Crystal; Functional; Remark; Effective metal work function [eV]
crystalline Ti3HfN4/a-HfO2 interface; ML-DFT-r2SCAN; "a learned potential made the glass; this method failed a lab check"; 3.61
crystalline Hf3Pd/a-HfO2 interface; ML-DFT-r2SCAN; "a learned potential made the glass; this method failed a lab check"; 3.54
crystalline W3Au/a-HfSiO4 interface, interfacial oxygen 4.5 nm⁻²; ML-DFT-r2SCAN; "a learned potential made the glass; this method failed a lab check"; 4.88
largely disordered BeY on amorphous Al2O3 with 4.5 O/nm² between them; ML-DFT-r2SCAN; "a learned potential made the glass; this method failed a lab check"; 3.14